Machine-learning estimates for known or invented materials.

ML-r2SCAN and r2SCAN+rVV10 run on Hg₃Rb₂₁As₉S₃₄ (I-43m) finished: ε_s = 7.4
ML-r²SCAN run on Lu₂LaO₄F (P-1) finished: ε_s = 16.8
ML-HSE run on C₈H₁₆O₆S₄Sn (C2/c) finished: ε_s = 4.46
ML-r2SCAN+U and HSE06 run on BMoO₃ (Pnma) finished: ε_s = 7.5